Mn2CuAg2Au3 (I4/mmm, No. 139) | ML-r2SCAN | formation energy from the elements -0.16 eV per atom